Machine-learning estimates, not calculations

ordered In0.5Ga0.5As in P-4m2, #115, interstitial Hf (Hf_i) diffusion, ordered zinc-blende, 1+ charge state; estimated r2SCAN meta-GGA; migration barrier: 1.25 eV
YF3 in Pnma, Pt migration by the interstitial mechanism, orthorhombic, charge 0; ML-estimated HSE06 hybrid DFT; migration barrier: 1.09 eV
α-quartz SiO2 in P3_221, #154, C–Be complex (C_i–Be_Si); ML-HSE06 hybrid DFT (remark: shallow levels aren't counted); ε(0/−1) − Ev: 3.98 eV
hafnon (HfSiO4), N–Mo complex (N_i–Mo_Si); ML-estimated HSE06 hybrid DFT; association energy for Mo_Si (q = +2) + N_i (q = +1) ⇌ (Mo_Si–N_i) (q = +3) (positive if bound): -0.6 eV
ordered Hf0.5Zr0.5O2 in Pc, #7, Si–N complex (Si_Zr–N_O), atomically ordered alloy; surrogate HSE06 hybrid DFT (remark: shallow levels aren't counted); ε(+2/+1) − Ev: 2.23 eV
ZnO in P63mc, Ti migration by the vacancy mechanism, wurtzite, on Zn's site, paired with a vacancy of Zn, charge -2; ML-HSE06 hybrid DFT; migration barrier: 1.41 eV
monoclinic HfO2, Mn–H complex (Mn_i–H_i); surrogate HSE06 hybrid DFT; association energy for neutral pair from neutral constituents (positive if bound): 2.13 eV
Ge, Cu–Al complex (Cu_i–Al_Ge); ML-estimated HSE06 hybrid DFT; association energy for Fermi energy at the conduction band edge (positive if bound): 0.42 eV
GaP, Cl–Sn complex (Cl_i–Sn_Ga); ML-HSE06 hybrid DFT; association energy for Sn_Ga (q = +1) + Cl_i (q = -1) ⇌ (Sn_Ga–Cl_i) (q = 0) (positive if bound): 0.5 eV
GaN, P–Ag complex (P_Ga–Ag_Ga); ML-predicted HSE06 hybrid DFT (remark: shallow levels aren't counted); ε(+2/+1) − Ev: 0.14 eV
3C-SiC in F-43m, P on Si's site next to interstitial Cu; ML-HSE06 hybrid DFT; association energy for P_Si (q = +1) + Cu_i (q = -1) ⇌ (P_Si–Cu_i) (q = 0) (positive if bound): 0.73 eV
Si, Ga–Cl complex (Ga_Si–Cl_Si); surrogate HSE06 hybrid DFT; association energy for Fermi energy at the conduction band edge (positive if bound): 1.15 eV
2H-MoS2 in P6_3/mmc, #194, H–Ag complex (H_i–Ag_Mo); surrogate HSE06 hybrid DFT; association energy for Ag_Mo (q = -1) + H_i (q = +1) ⇌ (Ag_Mo–H_i) (q = 0) (positive if bound): 1.02 eV
zinc blende Si0.5Ge0.5, Li–Au complex (Li_Ge–Au_Ge), atomically ordered alloy; ML-predicted HSE06 hybrid DFT; association energy for Au_Ge (q = 0) + Li_Ge (q = -1) ⇌ (Au_Ge–Li_Ge) (q = -1) (positive if bound): 0.99 eV
AlN, Fe–Fe complex (Fe_Al–Fe_Al); ML-estimated HSE06 hybrid DFT (remark: shallow levels aren't counted); Ec − ε(−1/−2): 1.61 eV
rhombohedral LaAlO3, Sn–Ge complex (Sn_Al–Ge_Al); ML-estimated HSE06 hybrid DFT (remark: shallow levels aren't counted); ε(+1/0) − Ev: 4.88 eV
β-Si3N4, Sr–Sc complex (Sr_Si–Sc_Si); ML-estimated HSE06 hybrid DFT; association energy for Sc_Si (q = 0) + Sr_Si (q = +1) ⇌ (Sc_Si–Sr_Si) (q = +1) (positive if bound): 0.97 eV
cubic In2O3, N–Zn complex (N_i–Zn_In); ML-estimated HSE06 hybrid DFT (remark: shallow levels aren't counted); ε(+2/+1) − Ev: 0.96 eV
TiO2 in P42/mnm, Br migration by the vacancy mechanism, rutile, on O's site, paired with a vacancy of O, charge +3; surrogate HSE06 hybrid DFT; migration barrier: 1.87 eV
Ta in Im-3m, P migration by the vacancy mechanism, bcc, on Ta's site, paired with a vacancy of Ta; surrogate r2SCAN meta-GGA; migration barrier: 1.06 eV
InGaZnO4 in P2/m, #10, Re–Hf complex (Re_In–Hf_Ga), atomically ordered alloy; estimated HSE06 hybrid DFT; association energy for Hf_Ga (q = +1) + Re_In (q = +1) ⇌ (Hf_Ga–Re_In) (q = +2) (positive if bound): -0.13 eV
sinoite (Si2N2O), Mn–Ge complex (Mn_i–Ge_Si); ML-predicted HSE06 hybrid DFT; association energy for Ge_Si (q = -2) + Mn_i (q = 0) ⇌ (Ge_Si–Mn_i) (q = -2) (positive if bound): 0.77 eV
rutile GeO2 in P42/mnm, P on Ge's site next to Y on Ge's site; ML-estimated HSE06 hybrid DFT (remark: shallow levels aren't counted); ε(+1/0) − Ev: 0.44 eV
Ga2O3 in C2/m, W migration by the interstitial mechanism, β-phase, charge +1; ML-predicted r2SCAN meta-GGA; migration barrier: 0.94 eV